Estimates, from a fitted model

For each compound: ML-estimated volume per atom V₀ [Å³]; ML-estimated formation enthalpy [eV per atom]
BaF5C3NO6: 13.4 -1.7
lithium magnesium germanate (Li$_2$MgGeO$_4$) (P2$_1$/c): 11.0 -2.5
MnRb$_3$Te$_7$: 38 -0.68
AlO$_7$P$_2$Rb: 13.3 -2.8
As$_4$BaF$_{32}$H$_4$Rh$_2$: 13.5 -2.2
Li$_2$O$_{10}$SW$_2$: 12.5 -2.1
LiMnSb: 22 -0.43
Er7O5F11: 12.8 -4.2
AgSb$_2$ScSe$_5$: 25 -0.67
Br$_2$C$_2$ORb: 25 -0.8
Br$_6$CsI$_4$TbTe$_3$: 38 -0.9
Ba2PtHfS6: 24 -1.7
La5Hg3Cl: 30 -0.8
O$_{14}$P$_5$Pr: 13.1 -2.7
Cu2SiO4: 10.6 -1.8
Cl$_{13}$Fe$_7$N$_{10}$Zn$_8$Zr$_2$: 17.4 -1.0